Estimates for ideal, clean interfaces

Calculations on the P4/nmm PrOI (001)/P4/nmm CaHCl (001) interface with estimated r2SCAN+rVV10 yield an ideal work of separation (W_sep) of 0.16 J/m^2.
Calculations on Cr (110) on a spinel-type ZnAl2O4 (001) substrate with estimated r2SCAN+rVV10 (remark: this method failed a lab check: a work of adhesion's change between two substrates) yield a separation work of 1.58 J/m^2.
With estimated r2SCAN+rVV10, we obtain for P-3m1 Ba5Ta4O15(0001) on P4/nmm PbClF(001) an ideal work of separation (W_sep) of 0.31 J/m^2.
Calculations on the P63/mmc Ti2AlC (0001)/P63/mmc Be (10-11) interface with estimated r2SCAN+rVV10 yield an ideal work of separation (W_sep) of 4.18 J/m^2.
Calculations on Ba (110) on a FeSi-type CoSi (001) substrate with estimated r2SCAN+rVV10 (remark: this method has passed no lab check, and failed one on pairs that react) yield a separation work of 2.18 J/m^2.
With estimated r2SCAN+rVV10, we obtain for the I4/m Nb5Se4 (100)/P-3m1 Ni2In3 (10-10) interface an ideal work of separation (W_sep) of 0.94 J/m^2.
Calculations on In (101) on a scheelite-type SrMoO4 (001) substrate with estimated r2SCAN+rVV10 (remark: this method failed a lab check: a work of adhesion's change between two substrates) yield a separation work of 0.41 J/m^2.
With estimated r2SCAN+rVV10, we obtain for Pm-3m SmRh(100) on Pm-3n V3Ge(110) an ideal work of separation (W_sep) of 5.06 J/m^2.
With estimated r2SCAN+rVV10, we obtain for the Amm2 BaTiO3 (100)/F-43m InSb (100) interface an ideal work of separation (W_sep) of 0.68 J/m^2.
With estimated r2SCAN+rVV10, we obtain for the Pm-3m YMg (110)/P63/mmc Pm (0001) interface an ideal work of separation (W_sep) of 1.86 J/m^2.
With estimated r2SCAN+rVV10, we obtain for the Fd-3m ScNi2 (100)/F-43m InSb (110) interface (remark: this method failed a lab check: work of separation) an ideal work of separation (W_sep) of 2.05 J/m^2.
Calculations on the P63mc ZnO (0001)B/R-3m Th3N4 (0001) interface with estimated r2SCAN+rVV10 yield an ideal work of separation (W_sep) of 1.89 J/m^2.